# Neural-network predictions (not first-principles results)

Formula	Symmetry	Case	Method	Result
BeCaS2	#122	-	ML-r²SCAN	mean lattice thermal conductivity with one isotope of each element at 300 K by the Boltzmann equation in r2SCAN 3.6 W/(m K)
In2I3Cl3	#23	T = 300 K	ML-r²SCAN	isotopically pure lattice thermal conductivity 0.38 W/(m K)
MoLa6O12	#148	T = 300 K	ML-r²SCAN	isotopically pure lattice thermal conductivity 2.99 W/(m K)
Sn2Al2CuP5	#5	temperature: 300	ML-r²SCAN	mean lattice thermal conductivity with one isotope of each element at 300 K by the Boltzmann equation in r2SCAN 21.5 W/(m K)
Au4SiP8	#88	T = 300 K	ML-r2SCAN+rVV10	isotopically pure lattice thermal conductivity 0.76 W/(m K)
distrontium silicate (Sr2SiO4)	#62	-	ML-r²SCAN	mean lattice thermal conductivity with one isotope of each element at 300 K by the Boltzmann equation in r2SCAN 4.2 W/(m K)
Ca2Mn(BO3)2	C2/m	at 300 K	ML-r2SCAN+U	isotopically pure lattice thermal conductivity 2.87 W/(m K)
CdBP3SeS	P1	-	ML-r2SCAN+rVV10	mean lattice thermal conductivity with one isotope of each element at 300 K by the Boltzmann equation in r2SCAN 7.5 W/(m K)
C6H6ClNO2	#11	temperature: 300	ML-r²SCAN	mean lattice thermal conductivity with one isotope of each element at 300 K by the Boltzmann equation in r2SCAN 1.47 W/(m K)
InScSr2S5	#36	T = 300 K	ML-r²SCAN	isotopically pure lattice thermal conductivity 1.80 W/(m K)
NdY3O6	P1	temperature: 300	ML-r²SCAN	mean lattice thermal conductivity with one isotope of each element at 300 K by the Boltzmann equation in r2SCAN 7.7 W/(m K)
ZnTe2	#33	temperature: 300	ML-r²SCAN	mean lattice thermal conductivity with one isotope of each element at 300 K by the Boltzmann equation in r2SCAN 2.53 W/(m K)
Ga2SbP	#33	T = 300 K	ML-r2SCAN+rVV10	isotopically pure lattice thermal conductivity 26.3 W/(m K)
Ba3B2S6	C2/c	at 300 K	ML-r2SCAN+rVV10	isotopically pure lattice thermal conductivity 1.49 W/(m K)
BaCaSn2Te2Se12	P21	-	ML-r²SCAN	mean lattice thermal conductivity with one isotope of each element at 300 K by the Boltzmann equation in r2SCAN 0.49 W/(m K)
Ta3Al2Ga2Ag21O24	P-1	at 300 K	ML-r²SCAN	isotopically pure lattice thermal conductivity 1.13 W/(m K)
Bi7Rb3O9Te3	#173	temperature: 300	ML-r²SCAN	mean lattice thermal conductivity with one isotope of each element at 300 K by the Boltzmann equation in r2SCAN 0.45 W/(m K)
W3Mo3N2O2F10	#2	T = 300 K	ML-r2SCAN+U	isotopically pure lattice thermal conductivity 5.0 W/(m K)
IrBi3S6	#11	T = 300 K	ML-r2SCAN+rVV10	isotopically pure lattice thermal conductivity 1.40 W/(m K)
MnTiV2O8	I-4m2	-	ML-r²SCAN	mean lattice thermal conductivity with one isotope of each element at 300 K by the Boltzmann equation in r2SCAN 2.61 W/(m K)
Na3VCr4Se22	P-1	-	ML-r2SCAN+rVV10	mean lattice thermal conductivity with one isotope of each element at 300 K by the Boltzmann equation in r2SCAN 0.69 W/(m K)
GaLiAs	#164	T = 300 K	ML-r2SCAN+rVV10	isotopically pure lattice thermal conductivity 9.0 W/(m K)
La2NbPWO11	#2	T = 300 K	ML-r²SCAN	isotopically pure lattice thermal conductivity 1.86 W/(m K)
BeCdSe2	#122	temperature: 300	ML-r2SCAN+rVV10	mean lattice thermal conductivity with one isotope of each element at 300 K by the Boltzmann equation in r2SCAN 7.6 W/(m K)